Approximate values from a learned model for known or invented materials:

Calculations on P63mc CdS(10-10) on Pm-3m RbCaF3(110) with ML-r²SCAN+rVV10 yield a shortest interfacial contact distance of 2.2 Å.

With ML-r²SCAN+rVV10, we obtain for cubic VH2(110) deposited on tetragonal ZnF2(100), fit 2 a shortest interfacial contact distance of 1.9 Å.